# Estimates from a network trained on simulations

Crystal; Method; Remark; Valence band offset (InAs0.875Sb0.125 relative to InP0.875Sb0.125) [eV]
InSb0.125As0.875/InSb0.125P0.875 interface, strained to In0.625Al0.375As (001); ML-HSE06+SOC; this method failed a lab check; 0.4